Estimated by a model fitted to DFT

V(111) on Ho2O2Se(0001) by estimated r2SCAN+rVV10 (remark: this method failed a lab check: work of separation) => work of separation 2.28 J/m²
Nb3Ge(111) on RbSmS2(0001) by estimated r2SCAN+rVV10 (remark: this method failed a lab check: work of separation) => work of separation 0.4 J/m²